Predictions of a model fitted to DFT for materials that may not exist.

At the ML-r2SCAN on a learned potential's paths level, germanium hopping between interstitial positions in GeTiO3 [P4mm] (ion charge: 2, path: the easiest) shows an E_mig of 0.46 eV.

According to ML-r²SCAN, the Nb3Os/Ge(111) interface has an energy per unit interface area of 0.66 J/m2.

At the ML-r2SCAN+rVV10 with HSE06 band edges level, P-1 HfZrO4(101) [baddeleyite (-101)] on P63/mmc LaSeF(10-10), fit 2 shows a barrier height for holes going from HfZrO4 to LaSeF of -1.88 eV.

At the ML-r2SCAN with HSE06 band edges level, TaPt3 on Ge(110) (remark: this method failed a lab check) shows an n-type SBH of 0.56 eV.